# Predictions of a model fitted to DFT for materials that may not exist (not simulated directly)

Q: What does ML-r2SCAN+rVV10 give for amorphous Zn<sub>0.54</sub>Sn<sub>0.23</sub>P<sub>0.23</sub>O<sub>1.58</sub> (remark: a learned potential made the glass)?
A: The formation energy is -1.94 eV/atom.

Q: What does ML-r2SCAN+rVV10 give for amorphous As8Ge9Se8Te75 (remark: a learned potential made the glass)?
A: The formation energy is 0.09 eV/atom.

Q: What does ML-DFT (r2SCAN) give for amorphous Fe<sub>0.61</sub>Ge<sub>0.29</sub>W<sub>0.1</sub> (remark: a learned potential made the glass)?
A: The formation energy is 0.13 eV/atom.

Q: What does ML-r2SCAN+rVV10 give for amorphous Hf<sub>0.88</sub>Nb<sub>0.12</sub>O<sub>x</sub> (remark: a learned potential made the glass)?
A: The formation energy is -3.62 eV/atom.

Q: What does ML-r2SCAN+rVV10 give for amorphous Se<sub>0.36</sub>Ge<sub>0.28</sub>Ga<sub>0.2</sub>Te<sub>0.16</sub> (remark: a learned potential made the glass)?
A: The formation energy is -0.25 eV/atom.

Task: estimate the ML-r2SCAN+rVV10 result for amorphous Sb<sub>0.37</sub>As<sub>0.29</sub>Ge<sub>0.17</sub>Ta<sub>0.17</sub> (remark: a learned potential made the glass).
Answer: formation energy 0.01 eV/atom

Task: estimate the ML-DFT (r2SCAN) result for amorphous W33Pd30P26Si11 (remark: a learned potential made the glass).
Answer: formation energy -0.08 eV/atom

Task: estimate the ML-r2SCAN+rVV10 result for amorphous Hf84Ta14Mo2 oxynitride with 25% N (remark: a learned potential made the glass).
Answer: formation energy -3.09 eV/atom

Q: What does ML-r2SCAN+rVV10 give for amorphous aluminum tantalum strontium oxynitride (Al<sub>0.62</sub>Ta<sub>0.22</sub>Sr<sub>0.16</sub>O<sub>1.172</sub>N<sub>0.312</sub>) (remark: a learned potential made the glass)?
A: The formation energy is -2.79 eV/atom.

Q: What does ML-DFT (r2SCAN) give for amorphous Mo88Ti8N4 (remark: a learned potential made the glass)?
A: The formation energy is 0.22 eV/atom.

Q: What does ML-r2SCAN+rVV10 give for amorphous Se<sub>0.44</sub>Sn<sub>0.31</sub>S<sub>0.15</sub>Ge<sub>0.1</sub> (remark: a learned potential made the glass)?
A: The formation energy is -0.28 eV/atom.

Task: estimate the ML-DFT (r2SCAN) result for amorphous Fe<sub>0.69</sub>N<sub>0.19</sub>Cu<sub>0.12</sub> (remark: a learned potential made the glass).
Answer: formation energy 0.09 eV/atom

Q: What does ML-r2SCAN+rVV10 give for amorphous Ni53Y30Ti17 oxide (remark: a learned potential made the glass)?
A: The formation energy is -2.77 eV/atom.

Task: estimate the ML-r2SCAN+rVV10 result for amorphous Te<sub>0.64</sub>Ge<sub>0.16</sub>Sn<sub>0.15</sub>Ga<sub>0.05</sub> (remark: a learned potential made the glass).
Answer: formation energy -0.03 eV/atom

Q: What does ML-r2SCAN+rVV10 give for amorphous Te<sub>0.7</sub>S<sub>0.23</sub>Zn<sub>0.07</sub> (remark: a learned potential made the glass)?
A: The formation energy is 0.02 eV/atom.

Task: estimate the ML-r2SCAN+rVV10 result for amorphous Se<sub>0.37</sub>S<sub>0.35</sub>Si<sub>0.18</sub>Te<sub>0.1</sub> (remark: a learned potential made the glass).
Answer: formation energy -0.26 eV/atom

Q: What does ML-r2SCAN+rVV10 give for amorphous Si<sub>0.83</sub>Al<sub>0.1</sub>B<sub>0.07</sub>O<sub>x</sub> (remark: a learned potential made the glass)?
A: The formation energy is -2.95 eV/atom.

Q: What does ML-r2SCAN+rVV10 give for amorphous Sn61P39 oxide (remark: a learned potential made the glass)?
A: The formation energy is -1.98 eV/atom.

Q: What does ML-r2SCAN+rVV10 give for amorphous Ca<sub>0.69</sub>Ga<sub>0.26</sub>Ge<sub>0.05</sub> (remark: a learned potential made the glass)?
A: The formation energy is -0.18 eV/atom.

Q: What does ML-r2SCAN+rVV10 give for amorphous Ca<sub>0.67</sub>Ba<sub>0.22</sub>Ti<sub>0.11</sub>O<sub>1.11</sub> (remark: a learned potential made the glass)?
A: The formation energy is -3.06 eV/atom.

Q: What does ML-r2SCAN+rVV10 give for amorphous Fe49Te29Zr12Al10 oxide (remark: a learned potential made the glass)?
A: The formation energy is -2.11 eV/atom.

Q: What does ML-r2SCAN+rVV10 give for amorphous Ge<sub>0.83</sub>Ga<sub>0.17</sub> (remark: a learned potential made the glass)?
A: The formation energy is 0.16 eV/atom.

Q: What does ML-r2SCAN+rVV10 give for amorphous Ti40Al34Y26 oxide (remark: a learned potential made the glass)?
A: The formation energy is -3.46 eV/atom.

Task: estimate the ML-r2SCAN+rVV10 result for amorphous Si<sub>0.52</sub>B<sub>0.26</sub>Al<sub>0.22</sub>O<sub>1.76</sub> (remark: a learned potential made the glass).
Answer: formation energy -2.88 eV/atom

Q: What does ML-r2SCAN+rVV10 give for amorphous hafnium lutetium titanium oxynitride (Hf<sub>0.54</sub>Lu<sub>0.27</sub>Ti<sub>0.19</sub>O<sub>0.746</sub>N<sub>0.746</sub>) (remark: a learned potential made the glass)?
A: The formation energy is -2.68 eV/atom.

Q: What does ML-r2SCAN+rVV10 give for amorphous B<sub>0.6</sub>Ca<sub>0.4</sub>O<sub>1.3</sub> (remark: a learned potential made the glass)?
A: The formation energy is -2.93 eV/atom.

Task: estimate the ML-r2SCAN+rVV10 result for amorphous Y<sub>0.82</sub>Zr<sub>0.11</sub>Sr<sub>0.07</sub>O<sub>x</sub> (remark: a learned potential made the glass).
Answer: formation energy -3.74 eV/atom

Task: estimate the ML-r2SCAN+rVV10 result for amorphous Al<sub>0.47</sub>Si<sub>0.4</sub>Mg<sub>0.13</sub>O<sub>1.64</sub> (remark: a learned potential made the glass).
Answer: formation energy -3.07 eV/atom

Q: What does ML-r2SCAN+rVV10 give for amorphous As37In30Se33 (remark: a learned potential made the glass)?
A: The formation energy is -0.28 eV/atom.

Q: What does ML-r2SCAN+rVV10 give for amorphous Hf<sub>0.68</sub>Al<sub>0.16</sub>La<sub>0.16</sub>O<sub>1.84</sub> (remark: a learned potential made the glass)?
A: The formation energy is -3.69 eV/atom.

Task: estimate the ML-r2SCAN+rVV10 result for amorphous Ti<sub>0.62</sub>Si<sub>0.2</sub>Ge<sub>0.12</sub>Al<sub>0.06</sub>O<sub>1.97</sub> (remark: a learned potential made the glass).
Answer: formation energy -3.01 eV/atom

Q: What does ML-r2SCAN+rVV10 give for amorphous Ga<sub>0.57</sub>Zn<sub>0.43</sub>O<sub>1.28</sub> (remark: a learned potential made the glass)?
A: The formation energy is -1.83 eV/atom.